{"formula": "Se0.7S0.25Si0.05 glass", "xc": "ML-r²SCAN+rVV10", "remark": "a learned potential made the glass", "Young's modulus [GPa]": 10.7}